These calculated values have been blurred a little, so none is exact

We ran approximate HSE06 on a nearest-neighbor pair of a Cu_i interstitial and sulfur in place of one oxygen atom in monoclinic HfO2 in P21/c (remark: the host may rearrange around S_O–Cu_i(+8); S_O–Cu_i(+8) may not be converged; the host may rearrange around S_O(+6); S_O(+6) may not be converged; a level of S_O–Cu_i may be missing) and found that its energy gain upon S_O(+6) + Cu_i(+2) → S_O–Cu_i(+8) is -1.96 eV.

We ran approximate HSE06 on Pt on Si's site next to interstitial F in silicon and found that its reaction energy gain for Pt_Si(0) + F_i(+1) → Pt_Si–F_i(+1) is 0.74 eV.